Please note that all values here are machine-learned estimates of the indicated method's results, not actual calculations or measurements. Some random noise has been added.

For reference, the ML-HSE06 complex binding energy (sum of the two neutral formation energies minus that of the neutral pair) for substitutional Y on the Si site and one Se atom in place of a host Si atom in adjacent positions in the silicon lattice is 2.5 eV.
System: one Hf atom in an interstitial position at the plane of contact between FeGe and Ge(001) (remark: an idealized interface); functional: ML-r2SCAN; interface segregation energy: -3.69 eV.
Entry for FeB-type ZrSi(111) covered first with 0.61 ML of Cl and then with NiAl(110) (remark: this method has passed no lab check, and failed one on pairs that react): ML-r2SCAN+rVV10 interfacial work of separation = about 0.4 J/m2.
The ML-HSE06 prediction for the binding energy (drop in energy from two distant neutral defects to one neutral pair) of a substitutional Y atom adjacent to the Se_Si substitutional defect in Si (Fd-3m) is about 2.15 eV.
Q: What is the ML-HSE06 incremental binding energy (separate cluster and interstitial minus the combined complex, all neutral) for a complex of one vacancy and four N on adjoining lattice sites in Si (Fd-3m) after capturing Ag at an interstitial site? A: about 1.77 eV.
Evaluating the pairing energy (isolated neutral defects minus neutral pair, positive if bound) for Mo at a site normally held by Zr in the first coordination shell of interstitial vanadium in ZrSiO4 with ML-HSE06 gives 5.1 eV.
